Properties predicted by machine learning for possibly hypothetical materials:

| Formula | Symmetry | System | Functional | Remark | Result |
|---|---|---|---|---|---|
| NaCl(001)–Cd(0001) interface | - | - | ML-r2SCAN+rVV10 | this method failed a lab check | W_sep 0.3 J m⁻² |
| Co(0001) on C-ended W2C(110) (ζ-Fe2N structure) | - | - | ML-r2SCAN+rVV10 | this method failed a lab check | W_sep 3.6 J m⁻² |
| amorphous Zn39Te32Sn29 oxide | - | - | ML-DFT-r2SCAN | a learned potential made the glass | static dielectric constant ε0 15 |
| cubic gold aluminum chromium sulfide (AuAlCr₄S₈) | F-43m, No. 216 | neutral vacant aluminum site (Va(Al)), under aluminum-rich conditions | ML-DFT-r2SCAN | - | defect formation energy 4.2 eV |
| orthorhombic calcium mercury selenide (CaHgSe₂) | Pna2₁, No. 33 | - | ML-r2SCAN+rVV10 | - | electron band mass 0.25 m0 |
| triclinic hafnium scandium oxide (HfSc₆O₁₂) | P-1, No. 2 | - | ML-DFT-r2SCAN | - | bulk modulus 178 GPa |
| MoTe₂(0001) [P6₃/mmc]/Ni₃Sn₄(001) [C2/m] junction | - | - | ML-r2SCAN+rVV10 | this method failed a lab check | W_sep 0.6 J m⁻² |
| orthorhombic dicalcium silicate (Ca₂SiO₄) | Cmcm, No. 63 | - | ML-r2SCAN0 | - | high-frequency dielectric constant ε∞ 2.7 |
| orthorhombic Ge₃Co | Pnma, No. 62 | - | ML-DFT-r2SCAN | - | intraband plasma frequency 3.3 eV |
| a-Al₀.₇₆Sc₀.₁₄Hf₀.₁O₁.₅₅ | - | - | ML-r2SCAN+rVV10 | a learned potential made the glass | formation energy per atom -3.4 eV atom⁻¹ |
| Mg2AgAu9 | P4/mmm | - | ML-DFT-r2SCAN | - | bulk modulus 132 GPa |
| cubic magnesium indium antimonide (Mg₆In₂Sb) | Fm-3m, No. 225 | - | ML-DFT-r2SCAN | - | room-temperature resistivity 19 micro-ohm cm |
| hexagonal hafnium (Hf) | P6₃/mmc, No. 194 | P at infinite dilution | ML-DFT-r2SCAN | - | E_sol relative to the pure solute element -0.8 eV |
| monoclinic barium chromium niobium sulfide (Ba₂CrNbS₆) | C2/m, No. 12 | pair of Nb_Cr and Cr_Nb antisite defects, charge: 0 | ML-DFT-r2SCAN | - | formation energy of a close antisite pair 0.6 eV |
| monolayer arsenene/Pd(110) interface | - | - | ML-r2SCAN+rVV10 with HSE06 band edges | this method failed a lab check | electron barrier height 1.0 eV |
| cubic copper tantalum niobium selenide (Cu₆TaNbSe₈) | F-43m, No. 216 | vanadium atom occupying a tantalum lattice site | ML-DD-RSH-CAM | further charges may be stable | (0/-) CTL above the VBM 1.6 eV |
| monoclinic barium strontium iron oxide (BaSr₁₁Fe₈O₂₄) | C2/m, No. 12 | neutral vacant oxygen site (Va(O)), under oxygen-rich conditions | ML-DFT-r2SCAN | - | defect formation energy 3.8 eV |
| orthorhombic HfTeSe₄ | Cmc2₁, No. 36 | - | ML-r2SCAN+rVV10 | - | estimated bandgap 0.7 eV |
| tetragonal thulium nickel palladium silicide (TmNiPdSi₂) | I-4m2, No. 119 | - | ML-DFT-r2SCAN | - | formation energy from the elements -0.9 eV atom⁻¹ |
| tetragonal manganese titanium carbide (MnTiC₂) | P4/mmm, No. 123 | - | ML-r2SCAN+rVV10 | - | estimated bandgap 0.0 eV |
| tetragonal intermetallic Co₂IrPt | P4/mmm, No. 123 | (111) surface plane | ML-DFT-r2SCAN | - | γ_surf 2.1 J m⁻² |
| monoclinic radium bismuth oxide (Ra₄Bi₂O) | Pm, No. 6 | Va(Ra) migration, ion charge: 2, path: the easiest | ML-HSE06 on a learned potential's paths | - | activation barrier for hopping 0.6 eV |
| cubic lanthanum zinc silicide (LaZnSi₃) | F-43m, No. 216 | pair of Zn_La and La_Zn antisite defects, charge: 0 | ML-DFT-r2SCAN | - | formation energy of a close antisite pair 2.8 eV |
| trigonal antimony trifluoride (SbF₃) | P-3c1, No. 165 | native fluorine interstitial (Fᵢ) | ML-DFT-HSE06 | further charges may be stable | (0/-) CTL above the VBM 1.6 eV |